Properties predicted by machine learning for possibly hypothetical materials (not simulated directly).

ML-r²SCAN+rVV10 with HSE06 band edges predicts that tetragonal LaCuOS (001)/monoclinic La₂Si₂O₇ (001) has a valence offset (film less substrate) of 3.10 eV.